Q: What does an ML model of a dielectric-dependent hybrid + spin-orbit coupling give for Ca0.5Pb0.5Zr0.5Hf0.5O3/LaGa0.25Y0.75O3 on SrSnO3(001) (remark: this method failed a lab check)?
A: The CBM of the second layer relative to the first layer is 1.0 eV.

Q: What does an ML model of a dielectric-dependent hybrid + spin-orbit coupling give for the SrZrO3/La0.5Bi0.5Al0.5Ga0.5O3 heterojunction, (001) orientation, at the in-plane lattice constant of NdGaO3 (remark: this method failed a lab check)?
A: The CBM of the second layer relative to the first layer is -0.9 eV.

Task: estimate the ML model of a dielectric-dependent hybrid + spin-orbit coupling result for the β-Al1.25In0.25Ga0.5O3/β-Al1.5Ga0.5O3 heterojunction, (−201) orientation, at the in-plane lattice constant of β-Al0.75Ga1.25O3 (remark: this method failed a lab check).
Answer: CBM of the second layer relative to the first layer 0.5 eV

Task: estimate the ML model of a dielectric-dependent hybrid + spin-orbit coupling result for Y0.5Bi0.5Al0.75Sc0.25O3/CaSnO3 on SrHf0.5Ge0.5O3(001) (remark: this method failed a lab check).
Answer: CBM of the second layer relative to the first layer -0.8 eV

Q: What does an ML model of a dielectric-dependent hybrid + spin-orbit coupling give for β-AlIn0.25Ga0.75O3/β-Al1.25In0.5Ga0.25O3 on β-AlGaO3(001) (remark: this method failed a lab check)?
A: The CBM of the second layer relative to the first layer is -0.2 eV.

Task: estimate the ML model of a dielectric-dependent hybrid + spin-orbit coupling result for the SrGeO3/KNbO3 heterojunction, (001) orientation, at the in-plane lattice constant of KNbO3 (remark: this method failed a lab check).
Answer: CBM of the second layer relative to the first layer 0.6 eV

Q: What does an ML model of a dielectric-dependent hybrid + spin-orbit coupling give for the Ba0.5Sr0.5TiO3/KTa0.75Nb0.25O3 heterojunction, (001) orientation, at the in-plane lattice constant of Ba0.5Sr0.5HfO3 (remark: this method failed a lab check)?
A: The CBM of the second layer relative to the first layer is -0.1 eV.

Q: What does an ML model of a dielectric-dependent hybrid + spin-orbit coupling give for the K0.5Na0.5NbO3/BaTiO3 heterojunction, (001) orientation, at the in-plane lattice constant of Ba0.5Ca0.5TiO3 (remark: this method failed a lab check)?
A: The CBM of the second layer relative to the first layer is 0.4 eV.